Neural-network predictions (not simulated directly)

ML-r²SCAN+rVV10 gives Cd5 Mn2 S20 Si3 Sr5 (space group P2/c) a transverse sound speed of 2.37 km/s.
ML-r2SCAN predicts that Al2 Ir1 N1 Sc1 (space group Cmcm) has an elastic constant (C12) of 111 GPa.
ML-r²SCAN and r²SCAN+rVV10 predicts that F1 I1 Sn1 (space group P4/nmm) has an electronic polarisability of 11.4 Å³ per formula unit.
ML-r2SCAN gives Ca6GaBi (space group Pm-3) a longitudinal sound speed of 4.02 km/s.
ML-r2SCAN gives Bi2 In1 Pt7 Sb2 (space group I4/mmm) a colour CIELAB (L*) of 84.1.
ML-r2SCAN predicts that B1 Mg2 Ni2 Pd4 (space group I-4m2) has an absorption of a small sphere in water (700 to 1350 nm) of 4.48 μm²/μm³.
ML-r2SCAN predicts that Cu3Au2Zn8 (space group Cmmm) has a resistivity times mean free path along worst axis of 12.7 ×10⁻¹⁶ Ω m².
ML-r2SCAN predicts that Cu3 P4 Tb3 (space group I-43d) has an ionic permittivity of 8.6.